# ML estimates for real and hypothetical materials (not simulated directly)

Task: estimate the ML-r²SCAN with HSE06 band edges result for Lu3Si5 on top of AlGaAs2(110) (remark: this method failed a lab check).
Answer: φ_Bn 0.84 eV

Q: What does ML-DFT-r2SCAN give for Ca5Ti5Pt4Rh2 (space group P-4m2, no. 115)?
A: The modulus of rigidity is 30.3 GPa.

Task: estimate the ML-DFT-HSE06 result for Ir at the Ti position (Ir_Ti) in Sr2Ti3O8 (space group C2/m, no. 12) (remark: further charges may be stable).
Answer: (0/-) charge transition level above the VBM 2.49 eV

Task: estimate the ML-DFT-r2SCAN result for MgY on 6H-SiC(0001).
Answer: interfacial energy σ 0.96 J m-2